# Learned estimates of DFT results for known or invented materials (not calculations)

Calculations on SrTh2C3N4 (R3) with ML-r2SCAN + spin-orbit coupling yield a r2SCAN+SOC band gap of 1.62 eV.

Calculations on FeAsP (P2_1/c) with ML-r2SCAN + spin-orbit coupling yield a r2SCAN+SOC band gap of 0.65 eV.

Calculations on CaBiAgTe2S (Cmcm) with ML-r2SCAN + spin-orbit coupling yield a r2SCAN+SOC band gap of 0.41 eV.

With ML-r2SCAN + spin-orbit coupling, we obtain for LaYMg2As2O2 (P4mm) a r2SCAN+SOC band gap of 1.51 eV.

Calculations on SrIn4Se7 (Pmn21) with ML-r2SCAN + spin-orbit coupling yield a r2SCAN+SOC band gap of 1.68 eV.

With ML-r2SCAN + spin-orbit coupling, we obtain for Ba3MoO5 (I4/mcm) a r2SCAN+SOC band gap of 0.83 eV.

Calculations on Li2ZrH7 (C2/c) with ML-r2SCAN + spin-orbit coupling yield a r2SCAN+SOC band gap of 0.65 eV.

Calculations on NbAs4S10Cl5 (P31m) with ML-r2SCAN + spin-orbit coupling yield a r2SCAN+SOC band gap of 1.66 eV.